Machine-learning estimates, not calculations

| Compound | Method | Remark | Ideal work of separation [J/m2] |
|---|---|---|---|
| Pb(100)/MgCO3(10-14) stack | ML-predicted r²SCAN+rVV10 | this method failed a lab check: work of separation | 0.31 |
| CaMg2As2(0001)/NaAlF4(010) stack | ML-predicted r²SCAN+rVV10 | - | 0.56 |
| I4/mcm Ir3Si(001) on Fd-3m MgIn2S4(100) | ML-predicted r²SCAN+rVV10 | this method failed a lab check: work of separation | 2.43 |
| Fm-3m Cu(100) on F-43m BeSe(100) | ML-predicted r²SCAN+rVV10 | this method failed a lab check: work of separation | 1.55 |
| VN(100)/NaBr(100) stack | ML-predicted r²SCAN+rVV10 | this method failed a lab check: work of separation | 0.4 |
| NbGa3(001)/GaP(110) stack | ML-predicted r²SCAN+rVV10 | this method failed a lab check: work of separation | 1.59 |
| P63/mmc ZrNi3(10-10) on P63mc ZnO(10-10) | ML-predicted r²SCAN+rVV10 | this method failed a lab check: work of separation | 2.9 |
| Ti5Al2C3(0001)/cubic GaN(111)A stack | ML-predicted r²SCAN+rVV10 | this method failed a lab check: work of separation | 5.1 |
| TiGe2(010)/CoGa3(111) stack | ML-predicted r²SCAN+rVV10 | - | 2.11 |
| F-43m GaSb(110) on Fm-3m Xe(111) | ML-predicted r²SCAN+rVV10 | - | 0.16 |
| NbB(111)/Sn(101) stack | ML-predicted r²SCAN+rVV10 | - | 2.38 |
| Fdd2 Ag2O3(010) on C2/m SrBi2O4(100) | ML-predicted r²SCAN+rVV10 | - | 0.97 |
| HoMg(110)/Rb2PtS2(001) stack | ML-predicted r²SCAN+rVV10 | this method failed a lab check: work of separation | 0.54 |
| PdSb2(110)/PaN(111) stack | ML-predicted r²SCAN+rVV10 | - | 2.96 |
| V(110)/Ca4Sb2O(001) stack | ML-predicted r²SCAN+rVV10 | this method failed a lab check: work of separation | 1.49 |
| Ba(110) on TiO2(101) (anatase structure) | ML-predicted r²SCAN+rVV10 | this method failed a lab check: a work of adhesion's change between two substrates | 1.79 |
| P4/mbm Mo3B2(201) on P-4m2 AlInAs2(100) [zincblende (110)] | ML-predicted r²SCAN+rVV10 | this method failed a lab check: work of separation | 2.2 |
| ZrN(100)/V5Si3(110) stack | ML-predicted r²SCAN+rVV10 | - | 3.68 |
| TaS2(0001)/BaNbO3(100) stack | ML-predicted r²SCAN+rVV10 | - | 1.85 |
| TiAl(001)/Bi2Se3(0001) stack | ML-predicted r²SCAN+rVV10 | this method failed a lab check: work of separation | 3.27 |
| CoGe2(111)/SnSe(100) (Pnma) stack | ML-predicted r²SCAN+rVV10 | this method failed a lab check: work of separation | 0.64 |
| Ta4N5(100)/ScVO4(100) stack | ML-predicted r²SCAN+rVV10 | this method failed a lab check: work of separation | 2.12 |
| YIr2(100)/BeSe(110) stack | ML-predicted r²SCAN+rVV10 | this method failed a lab check: work of separation | 1.78 |
| PtSb(10-11)/CrB(010) stack | ML-predicted r²SCAN+rVV10 | - | 3.18 |